These calculated values have been blurred a little, so none is exact.

The table lists the approximate r²SCAN+rVV10 with HSE06 band edges conduction band lineup (ZrSSe measured from WSi$_{2}$N$_{4}$) for a vertical ZrSSe/WSi$_{2}$N$_{4}$ heterostructure of monolayers as -1.92 eV.
In approximate DFT-HSE06, the pairing energy for Fermi level at the conduction band minimum (energy released on pairing) associated with a pair made of a nitrogen substitutional on selenium and an indium substitutional on zinc (N$_{Se}$–In$_{Zn}$) in zinc-blende ZnSe is about 1.1 eV.
For a system consisting of Y on Hf's site next to Y on Hf's site in HfO2 (Pca21) (remark: the host may rearrange around Y_Hf–Y_Hf(+2); the host may rearrange around Y_Hf(+1)), the approximate DFT-HSE06 pairing energy for Y$_{Hf}^{+}$ + Y$_{Hf}^{+}$ -> (Y$_{Hf}$-Y$_{Hf}$)$^{2+}$ (energy released on pairing) is about 0.10 eV.
Question: For the InGaAs (87.5% In)/InP heterojunction, coherently strained to (001)-oriented InP, what is the conduction band lineup (InP measured from In$_{0.875}$Ga$_{0.125}$As) in approximate HSE06 + spin-orbit coupling? Answer: 0.56 eV.
